Machine-learning estimates, not calculations

Compound & Theory & Work of separation [J/m²] \\
\hline
orthorhombic ZrPtGe (100) on top of orthorhombic LaRh (010) & ML-predicted r2SCAN+rVV10 & 2.55 \\